Estimated by a model fitted to DFT

Crystal, Theory, Remark, Ideal work of separation [J/m²]
nickel monoaluminide (110)–lanthanum phosphate (001) interface, ML-predicted r²SCAN+rVV10, this method failed a lab check: a work of adhesion's change between two substrates, 0.8